Surrogate-model predictions

Within ML-predicted HSE06 hybrid DFT, substitutional In on the Si site complexed with substitutional F on the N site in sinoite (N2OSi2) is found to have a binding energy (positive if they attract) (between neutral defects) of 3.59 eV.

Within ML-predicted HSE06 hybrid DFT, interstitial N complexed with substitutional Ca on the Sn site in rutile O2Sn is found to have a binding energy (positive if they attract) (Ca_Sn(0) + N_i(+3) → Ca_Sn–N_i(+3)) of 1.95 eV.

Within ML-predicted HSE06 hybrid DFT, substitutional vanadium on the Si site complexed with substitutional Be on the Si site in 4H-CSi is found to have a binding energy (positive if they attract) (Be_Si(-2) + vanadium_Si(0) → Be_Si–vanadium_Si(-2)) of 0.31 eV.

Within ML-HSE06 hybrid DFT, interstitial Be complexed with N on a lattice site in Si is found to have a binding energy (positive if they attract) (N_Si(-1) + Be_i(0) → N_Si–Be_i(-1)) of 1.66 eV.

Within estimated HSE06 hybrid DFT, interstitial Cu complexed with substitutional F on the O site in beta-Ga2O3 is found to have a binding energy (positive if they attract) (F_O(+1) + Cu_i(-1) → F_O–Cu_i(0)) of 0.92 eV.

Within estimated HSE06 hybrid DFT, substitutional Re on the Hf site complexed with substitutional C on the O site in zircon-type HfO4Si is found to have a binding energy (positive if they attract) (C_O(+3) + Re_Hf(+2) → C_O–Re_Hf(+5)) of -0.67 eV.

Within ML-HSE06 hybrid DFT, interstitial Li complexed with substitutional Ni on the Zn site in zinc blende SZn is found to have a binding energy (positive if they attract) (between neutral defects) of 1.75 eV.

Li on Ga's site next to interstitial C in wurtzite GaN (space group P63mc) was studied in ML-estimated HSE06 hybrid DFT, where its binding energy (positive if they attract) (Li_Ga(-1) + C_i(+2) → Li_Ga–C_i(+1)) equals 3.43 eV.

Substitutional Mg on the Zr site complexed with substitutional Fe on the Zr site in baddeleyite (O2Zr) was studied in estimated HSE06 hybrid DFT, where its binding energy (positive if they attract) (Fe_Zr(+1) + Mg_Zr(+1) → Fe_Zr–Mg_Zr(+2)) equals 0.23 eV.

Substitutional Sb on the Ge site complexed with substitutional La on the Ge site in tetragonal GeO2 was studied in ML-predicted HSE06 hybrid DFT, where its binding energy (positive if they attract) (La_Ge(0) + Sb_Ge(+1) → La_Ge–Sb_Ge(+1)) equals 0.18 eV.

Within ML-estimated HSE06 hybrid DFT, Na on Zr's site next to interstitial F in HfZrO4 (space group Pc) (an ordered alloy) is found to have a binding energy (positive if they attract) (Na_Zr(-3) + F_i(-1) → Na_Zr–F_i(-4)) of 0.26 eV.

Substitutional Y on the Ti site complexed with substitutional Mo on the Ti site in anatase (O2Ti) was studied in ML-HSE06 hybrid DFT, where its binding energy (positive if they attract) (Fermi level at the host's own trapped hole's level) equals -0.31 eV.